Estimates, from a fitted model

Columns: ML-estimated highest phonon frequency [meV]; ML-estimated compression modulus [GPa]
palladium carbide (PdC2): 165 136
Fe(ClO3)3 [P63]: 145 23.6
lithium palladium carbide (Li2PdC2): 242 53
CoBr2O6: 115 23.9
Sr2ZrSi2O8: 127 100
CIBr6: 109 8.4
terbium nickel oxide (TbNiO4): 90.5 157
Li4TeP2: 55.8 32.7
lanthanum gallium aluminum selenide (LaGa0.08Al0.92Se3): 45.1 58
CsAsO3: 115 21.6
gallium rhodium sulfide (GaRh4S8) [R3m]: 52.3 130
Ba2CuO2F2: 60.3 78
scandium niobium nickel oxide (ScNbNi2O6): 96.4 182
Cs2NaY0.98Cr0.02Cl6: 35.1 20.7
vanadium rhodium selenide (V11Rh3Se14): 36.5 82
GdNSi: 84.9 114
CaIn3: 20.9 42.5
In2(SO4)(WO3)2: 139 42.6
rubidium iridium carbide (Rb2IrC2): 224 38.3
dysprosium calcium oxide (DyCaO3): 79.0 120
Lu3Al5B12Si2Sm: 110 154
Sc0.6Al1.4CdS4 [I-4]: 56.1 50
RbSiNO: 145 70
La2Li0.33Cu0.67O4 [I4/mmm]: 80.6 126
K2NaSc0.99Ti0.01F6: 65.3 41.1
Ca2TiSO6 [P21/c]: 130 77
niobium zirconium silicide (Nb0.85Zr0.15Si2): 52.4 179
silver bismuth iodide (Ag4Bi2I3): 18.0 27.8
strontium gallium phosphide (SrGa2P2): 42.4 65
nickel thallium selenide (NiTl2Se4): 31.6 31.3
cesium germanide (CsGe8): 32.2 49.0
molybdenum iodide (Mo3I8): 29.9 14.1